Values estimated by a neural network for known or invented materials.

Mg2Ge3S8 (C2/m, No. 12) by ML-r2SCAN+rVV10 -> constant-volume specific heat capacity at 298 K 0.55 J/(g K)